Crystal; Space group; Theory; Result
CdNiF4; I4/mcm; ML-HSE; electronic dielectric constant 2.52
Sn2SO; #121; ML-HSE; electronic dielectric constant 8.4
Pb5HfTi4O15; #8; ML-HSE; electronic dielectric constant 5.62
SrGaAlSe4; #125; ML-HSE; electronic dielectric constant 5.33
Fe2PtO5; C2/c; ML-HSE; electronic dielectric constant 6.74
K3Mg2US6; #12; ML-r²SCAN; high-frequency dielectric constant ε_∞ (r2SCAN) 4.56
Zn2Ga4SiIrSe11; #82; ML-r²SCAN and r²SCAN+rVV10; electronic dielectric constant 7.72
Sr3ZnS2O8F4; #15; ML-r²SCAN; high-frequency dielectric constant ε_∞ (r2SCAN) 2.54
Sr2ScAlO5; Cmc21; ML-r²SCAN and r²SCAN+rVV10; electronic dielectric constant 3.52
Ba2IrTaSe6; #12; ML-r²SCAN; electronic dielectric constant 11.4
CsTlMgBr6; #149; ML-HSEsol; electronic dielectric constant 3.16
BaSr2La2Ag2S14; #12; ML-HSE; electronic dielectric constant 5.58
BaAl2O4; P21/c; ML-r²SCAN+U and HSE06; electronic dielectric constant 2.82
Sr3TbScO6; #167; ML-HSE; electronic dielectric constant 3.64
ScGa2Si3BN8; #4; ML-r²SCAN; electronic dielectric constant 4.87
SbAs3Se6; #11; ML-r²SCAN and r²SCAN+rVV10; electronic dielectric constant 16.2